Q: What does ML-r2SCAN+rVV10 give for Pbcn V2C(010) on Fm-3m PbTe(110), fit 2?
A: The closest atomic contact across the interface is 2.45 Å.